Machine-learning estimates, not calculations

[ML-predicted HSE06 hybrid DFT] 2H-molybdenum disulfide, substitutional Sr impurity at the Mo site adjacent to a substitutional Si impurity at the S site: complex binding energy (E_F = E_v + E_g/2, > 0 is attractive) = 0.8 eV
[ML-predicted HSE06 hybrid DFT] zinc-blende GaAs (space group F-43m), In on Ga's site next to Si on Ga's site: complex binding energy (In_Ga× + Si_Ga• ⇌ (In_Ga-Si_Ga)•, > 0 is attractive) = 0.02 eV